Neural-network predictions for known or invented materials (not first-principles results):

ML-r2SCAN meta-GGA predicts that tetragonal dysprosium niobate(100) surface (I41/amd, #141) has a surface energy of 0.7 J/m².